compound; symmetry; theory; result
monoclinic InPuBr4 (indium plutonium bromide); P2/m; ML-r²SCAN+rVV10; energy separation to the next valence band of the same spin 0.212 eV
orthorhombic Al4SiSn3Ge4As4; I212121; ML-DD-r²SCANH with spin-orbit coupling; minimum direct energy gap less the fundamental gap with the dielectric-dependent hybrid DD-r²SCANH 0.059 eV